HfW2C3 in Immm, no. 71 was studied in ML-DFT (r2SCAN), where its room-temperature resistivity equals 38.0 μΩ cm. Within ML-r2SCAN on a learned potential's paths, oxygen vacancy migration in Mg3SnO in Pm-3m, no. 221 (ion charge: -2, path: the easiest) is found to have a migration barrier Em of 3.18 eV. Within ML-r2SCAN+rVV10, a (112) slab of Sn2Ge2Te2SeS in Pmc2_1, no. 26 is found to have an E_surf of 0.37 J/m^2. Within ML-DFT (r2SCAN), ThNi2Bi2 in P4/nmm, no. 129 is found to have an estimated VBM–CBM gap of 0.00 eV. Within ML-r2SCAN+rVV10, CrNi6RhSe8 in P-31m is found to have a direction-averaged coefficient of linear thermal expansion (CLTE) at 300 K of 11.9 ×10⁻⁶ K⁻¹. Within ML-DFT (r2SCAN), Ta3Te in P4/nmm, no. 129 is found to have an estimated VBM–CBM gap of 0.00 eV. Mo(110) on LaOBr(001) was studied in ML-r2SCAN+rVV10 with HSE06 band edges, where its Ec − EF at the interface equals 1.23 eV. A neutral sulfur monovacancy (V_S) in Ni2HfZrS6 in C2/m, no. 12 (S-rich limit) was studied in ML-r2SCAN+rVV10, where its formation energy equals 2.54 eV. CaYAl2Ga2Au2 in Cm was studied in ML-DFT (r2SCAN), where its bulk modulus equals 85 GPa. Within an ML model of the study of a defect (r2SCAN, against HSE06's band edges), an interstitial hydrogen atom (H_i) in gallium(III) nitride in P6_3mc, no. 186 (remark: further charges may be stable) is found to have a defect formation energy E_f (EF at midgap, most favorable chemical potentials) of 1.99 eV. Sr3Ga2F12 in Pnnm, no. 58 was studied in ML-hybrid DFT (HSE06), where its electronic contribution to the dielectric constant equals 2.11. Within ML-DFT (r2SCAN), Al alloyed with Br (T = 850 K) is found to have a ΔG_seg at grain boundaries of -1.60 eV. A neutral germanium monovacancy (V_Ge) in GeZrF6·4H2O in P2_1/c, no. 14 (Ge-rich limit) was studied in ML-r2SCAN+rVV10, where its formation energy equals 4.20 eV. Within ML-r2SCAN+rVV10 with HSE06 band edges, F-43m BAs(111)B on I-42m Cu2ZnSiTe4(103) is found to have a VBM of BAs relative to Cu2ZnSiTe4 of 0.16 eV. a-Si64C30N6 (2.422 g/cm3) was studied in ML-r2SCAN+rVV10 (remark: a learned potential made the glass), where its Young modulus equals 162 GPa. Within an ML model of a learned potential, a-Si0.64Al0.36O1.067N0.502 is found to have a mass density (ρ) of 2.71 g/cm^3. Within ML-r2SCAN+rVV10, Pm-3m HoTl(110) on P4/mbm V3B2(201) (remark: this method failed a lab check) is found to have an ideal work of separation of 2.97 J/m^2. In0.25Al0.5625Ga0.1875As/GaP0.5625Sb0.4375 on In0.625Al0.0625Ga0.3125As0.625P0.375(001) was studied in ML-HSE06+SOC (remark: this method failed a lab check), where its VBM of In0.25Al0.5625Ga0.1875As relative to GaP0.5625Sb0.4375 equals -0.53 eV. 1L SnS supported on PdTe2 was studied in ML-r2SCAN+rVV10, where its unrelaxed work of adhesion equals 0.39 J/m^2. Within ML-DFT (r2SCAN), Sr5Pd2In in I4/mcm, no. 140 is found to have a free-carrier plasma frequency of 2.02 eV. Within ML-DFT (r2SCAN), a (0001) slab of MgPtSbO6 in P-31c, no. 163 is found to have a work function Φ of 7.14 eV. amorphous Si96La4 oxide was studied in an ML model of a learned potential, where its mass density (ρ) equals 2.33 g/cm^3. Within ML-DFT (r2SCAN), C6H7BrO4 in P-1 is found to have an electronic contribution to the dielectric constant of 2.71. A (010) slab of BaPoO3 in Pna2_1, no. 33 was studied in ML-DFT (r2SCAN), where its ionisation energy equals 4.78 eV. Within ML-DFT (r2SCAN), amorphous W56Co26P18 alloy (at.%) (remark: a learned potential made the glass) is found to have a mass density (ρ) of 14.91 g/cm^3. Within ML-DFT (r2SCAN), a-Si0.43Y0.3La0.27O0.93N0.523 (remark: a learned potential made the glass) is found to have a formation energy E_f of -2.70 eV atom⁻¹. an In0.6875Ga0.3125As0.6875Sb0.3125/In0.0625Ga0.9375As0.3125Sb0.6875 heterostructure, pseudomorphic on InAs(001) was studied in ML-HSE06+SOC (remark: this method failed a lab check), where its VBM of In0.6875Ga0.3125As0.6875Sb0.3125 relative to In0.0625Ga0.9375As0.3125Sb0.6875 equals -0.23 eV. the TiRu/AlAs(001) contact was studied in ML-r2SCAN with HSE06 band edges (remark: this method failed a lab check), where its Ec − EF at the interface equals 0.86 eV. Within ML-DFT (r2SCAN), K2NaBiF6 in Fm-3m, no. 225 is found to have an average electron effective mass of 1.70 m0. A neutral arsenic monovacancy (V_As) in SrAs in P-6m2, no. 187 (As-rich limit) was studied in ML-DFT (r2SCAN), where its formation energy equals 1.91 eV. Within ML-DFT (r2SCAN), Mg6Pd7Al16 in R3m, no. 160 is found to have a bulk modulus of 105 GPa. Within ML-DFT (r2SCAN), Zr6GaSi2 in P-62m, no. 189 is found to have a heat of formation of -0.67 eV atom⁻¹.